Machine-learning estimates for known or invented materials (not calculations).

Task: estimate the ML-r²SCAN+rVV10 shifted to the HSE06 gap result for triclinic C16H16Cl2N2O3 (P-1, #2).
Answer: n(589 nm) 1.84

Q: What does ML-r²SCAN+rVV10 shifted to the HSE06 gap give for trigonal TlScSrBr6 (P312, #149)?
A: The n(589 nm) is 1.93.

Task: estimate the ML-r²SCAN+rVV10 shifted to the HSE06 gap result for triclinic Sb16Se21S3 (P-1, #2).
Answer: n(589 nm) 5.07

Q: What does ML-r²SCAN shifted to the HSE06 gap give for AgB(MoO4)2 (P-3)?
A: The n(589 nm) is 2.08.

Q: What does ML-r²SCAN+U shifted to the HSE06 gap give for orthorhombic P3BO6 (Pnma, #62)?
A: The n(589 nm) is 1.76.

Q: What does ML-r²SCAN shifted to the HSE06 gap give for triclinic TaCd4In2SbO12 (P-1, #2)?
A: The n(589 nm) is 2.14.

Q: What does ML-r²SCAN+rVV10 shifted to the HSE06 gap give for SrCa2SbP (Pmm2)?
A: The n(589 nm) is 3.36.

Task: estimate the ML-r²SCAN shifted to the HSE06 gap result for hexagonal LiBaSb (P63/mmc, #194).
Answer: n(589 nm) 3.88

Task: estimate the ML-r²SCAN shifted to the HSE06 gap result for monoclinic SrAlGeN3 (P21, #4).
Answer: n(589 nm) 2.18

Q: What does ML-r²SCAN+rVV10 shifted to the HSE06 gap give for triclinic Sb2ZnF12 (P-1, #2)?
A: The n(589 nm) is 1.51.

Q: What does ML-r²SCAN shifted to the HSE06 gap give for monoclinic LiAl2O2(VO4) (C2/m, #12)?
A: The n(589 nm) is 1.93.

Q: What does ML-r²SCAN shifted to the HSE06 gap give for monoclinic KGdTe3N2O15 (C2/c, #15)?
A: The n(589 nm) is 1.88.

Q: What does ML-r²SCAN+U shifted to the HSE06 gap give for orthorhombic CrVO4 (Pnma, #62)?
A: The n(589 nm) is 2.33.

Q: What does ML-r²SCAN+rVV10 shifted to the HSE06 gap give for orthorhombic O10H8SrCl2N2 (Pban, #50)?
A: The n(589 nm) is 1.59.

Task: estimate the ML-r²SCAN+rVV10 shifted to the HSE06 gap result for monoclinic Ba2GaGeP (P21/m, #11).
Answer: n(589 nm) 3.10

Q: What does ML-r²SCAN+rVV10 shifted to the HSE06 gap give for monoclinic Si10H12O4S (P21, #4)?
A: The n(589 nm) is 1.96.

Q: What does ML-r²SCAN shifted to the HSE06 gap give for trigonal SrSnWO6 (P-31c, #163)?
A: The n(589 nm) is 2.03.

Task: estimate the ML-r²SCAN+rVV10 shifted to the HSE06 gap result for monoclinic Be12H18Sb6O (C2/c, #15).
Answer: n(589 nm) 2.73

Task: estimate the ML-r²SCAN+rVV10 shifted to the HSE06 gap result for triclinic C16H12ClNO3 (P-1, #2).
Answer: n(589 nm) 1.93

Task: estimate the ML-r²SCAN shifted to the HSE06 gap result for monoclinic Ba2HfNbF12 (Pm, #6).
Answer: n(589 nm) 1.58

Task: estimate the ML-r²SCAN+rVV10 shifted to the HSE06 gap result for hexagonal KPrS2 (P63/mmc, #194).
Answer: n(589 nm) 2.28

Task: estimate the ML-r²SCAN shifted to the HSE06 gap result for orthorhombic Lu2InSbO7 (Pccm, #49).
Answer: n(589 nm) 2.00

Q: What does ML-r²SCAN+rVV10 shifted to the HSE06 gap give for tetragonal KFrBr2 (P4/mmm, #123)?
A: The n(589 nm) is 1.68.

Q: What does ML-r²SCAN shifted to the HSE06 gap give for rhombohedral Cu4Hf7S16 (R-3m, #166)?
A: The n(589 nm) is 3.46.